# ML estimates (not calculations)

Task: estimate the ML-r2SCAN meta-GGA result for non-crystalline Ge7Si73Te20 (at.%) (remark: a learned potential made the glass).
Answer: zero-frequency dielectric constant 15

Task: estimate the ML-r2SCAN meta-GGA result for non-crystalline TiO2-SiO2 (molar ratio 58:42) (remark: a learned potential made the glass).
Answer: zero-frequency dielectric constant 11

Q: What does ML-r2SCAN meta-GGA give for non-crystalline B2O3–SiO2–BaO (62.6 mol% B2O3, 22.8 mol% SiO2, 14.6 mol% BaO) (remark: a learned potential made the glass)?
A: The zero-frequency dielectric constant is 4.9.

Q: What does ML-r2SCAN meta-GGA give for non-crystalline Sr0.8La0.11B0.09O0.71N0.26 (remark: a learned potential made the glass)?
A: The zero-frequency dielectric constant is 16.

Q: What does ML-r2SCAN meta-GGA give for amorphous Zn55Sn28W17 oxide (remark: a learned potential made the glass)?
A: The zero-frequency dielectric constant is 15.

Q: What does ML-r2SCAN meta-GGA give for non-crystalline Si0.54Mg0.46O1.1N0.29 (remark: a learned potential made the glass)?
A: The zero-frequency dielectric constant is 8.

Task: estimate the ML-r2SCAN meta-GGA result for non-crystalline H41Si59 (density 2.066 g/cm³) (remark: a learned potential made the glass).
Answer: zero-frequency dielectric constant 12

Q: What does ML-r2SCAN meta-GGA give for non-crystalline W0.83Al0.09Ti0.08O0.09N1.79 (remark: a learned potential made the glass)?
A: The zero-frequency dielectric constant is 20.

Task: estimate the ML-r2SCAN meta-GGA result for non-crystalline HfO2-SiO2-TiO2 (molar ratio 51:29:20) (remark: a learned potential made the glass).
Answer: zero-frequency dielectric constant 14

Q: What does ML-r2SCAN meta-GGA give for non-crystalline Al2O3–CaO–SiO2 (29 mol% Al2O3, 38.7 mol% CaO, 32.3 mol% SiO2) (remark: a learned potential made the glass)?
A: The zero-frequency dielectric constant is 8.

Task: estimate the ML-r2SCAN meta-GGA result for non-crystalline Ga7Si52Sb41 (at.%) (remark: a learned potential made the glass).
Answer: zero-frequency dielectric constant 19

Q: What does ML-r2SCAN meta-GGA give for non-crystalline Ti0.62Hf0.38O1.31N0.46 (remark: a learned potential made the glass)?
A: The zero-frequency dielectric constant is 29.

Q: What does ML-r2SCAN meta-GGA give for non-crystalline Ta2O5–MgO (60 mol% Ta2O5, 40 mol% MgO) (remark: a learned potential made the glass)?
A: The zero-frequency dielectric constant is 17.

Q: What does ML-r2SCAN meta-GGA give for amorphous Ti37Ta34W29 oxide (remark: a learned potential made the glass)?
A: The zero-frequency dielectric constant is 18.

Task: estimate the ML-r2SCAN meta-GGA result for non-crystalline Ta2O5–PbO–TiO2 (29.9 mol% Ta2O5, 41.6 mol% PbO, 28.6 mol% TiO2) (remark: a learned potential made the glass).
Answer: zero-frequency dielectric constant 23

Q: What does ML-r2SCAN meta-GGA give for non-crystalline Al31S69 (at.%) (remark: a learned potential made the glass)?
A: The zero-frequency dielectric constant is 8.